These calculated values have been blurred a little, so none is exact

monoclinic HfO2 (space group P21/c), C on O's site next to interstitial F | approximate DFT-HSE06 (remark: the host may rearrange around C_O–F_i(-1); C_O–F_i can rearrange into a lower defect; F_i can rearrange into a lower defect) | pairing energy for C$_\text{O}^{×}$ + F$_\text{i}$′ → (C$_\text{O}$–F$_\text{i}$)′ (isolated defects minus complex) 1.84 eV
GaN, iron–aluminum defect pair (Fe$_\text{Ga}$–Al$_\text{Ga}$) | approximate DFT-HSE06 | pairing energy for neutral pair from neutral constituents (isolated defects minus complex) 0.39 eV
cubic Y$_2$O$_3$, zirconium–fluorine defect pair (Zr$_\text{Y}$–F$_\text{O}$) | approximate DFT-HSE06 | pairing energy for F$_\text{O}$′ + Zr$_\text{Y}^{×}$ → (F$_\text{O}$–Zr$_\text{Y}$)′ (isolated defects minus complex) 0.47 eV
MgO, sodium–fluorine defect pair (Na$_\text{Mg}$–F$_\text{O}$) | approximate DFT-HSE06 | pairing energy for neutral pair from neutral constituents (isolated defects minus complex) 6.99 eV
hafnon (HfSiO$_4$), vacancy–lanthanum defect pair (V$_\text{O}$–La$_\text{Hf}$) | approximate DFT-HSE06 | pairing energy for neutral pair from neutral constituents (isolated defects minus complex) 3.4 eV
3C-SiC (space group F$\bar{4}$3m, no. 216), vacancy–oxygen defect pair (V$_\text{Si}$–O$_\text{C}$) | approximate DFT-HSE06 (remark: v_Si can rearrange into a lower defect) | pairing energy for neutral pair from neutral constituents (isolated defects minus complex) 4.84 eV
alpha-quartz GeO2 (space group P3121), interstitial H next to interstitial H | approximate DFT-HSE06 (remark: the host may rearrange around H_i(-1)) | pairing energy for H$_\text{i}$′ + H$_\text{i}^{•}$ → (H$_\text{i}$–H$_\text{i}$)$^{×}$ (isolated defects minus complex) 1.53 eV
rhombohedral LaAlO$_3$, silicon–nitrogen defect pair (Si$_\text{Al}$–N$_\text{O}$) | approximate DFT-HSE06 (remark: N_O–Si_Al(+5) may not be converged) | pairing energy for Fermi level at the valence band maximum (isolated defects minus complex) -0.34 eV